Estimates from a network trained on simulations for real and hypothetical materials (not simulated directly).

Task: estimate the ML-r2SCAN+D3 result for amorphous Ge24Si11S50Te15 (remark: a learned potential made the glass).
Answer: formation energy per atom (ΔE_f) -0.31 eV/atom

Q: What does ML-DFT (r2SCAN) give for melt-quenched amorphous germanium aluminum titanium oxide (Al/(Ge+Al+Ti) = 0.15, Ti/(Ge+Al+Ti) = 0.07) (remark: a learned potential made the glass)?
A: The formation energy per atom (ΔE_f) is -2.30 eV/atom.

Q: What does ML-DFT (r2SCAN) give for amorphous Y45Sb30Ta18Ti7 oxide (remark: a learned potential made the glass)?
A: The formation energy per atom (ΔE_f) is -2.93 eV/atom.

Task: estimate the ML-DFT (r2SCAN) result for amorphous Si70Ti30 oxide (remark: a learned potential made the glass).
Answer: formation energy per atom (ΔE_f) -2.94 eV/atom

Q: What does ML-r2SCAN+D3 give for amorphous Ge24Se65Te11 (remark: a learned potential made the glass)?
A: The formation energy per atom (ΔE_f) is -0.11 eV/atom.

Q: What does ML-r2SCAN+D3 give for melt-quenched amorphous Si–Te–Se (25 at.% Si, 23 at.% Te and 52 at.% Se) (remark: a learned potential made the glass)?
A: The formation energy per atom (ΔE_f) is -0.23 eV/atom.

Q: What does ML-DFT (r2SCAN) give for amorphous Al51Si39Sc5Ta5 oxide (remark: a learned potential made the glass)?
A: The formation energy per atom (ΔE_f) is -3.04 eV/atom.

Task: estimate the ML-r2SCAN+D3 result for amorphous As28Te72 (remark: a learned potential made the glass).
Answer: formation energy per atom (ΔE_f) 0.12 eV/atom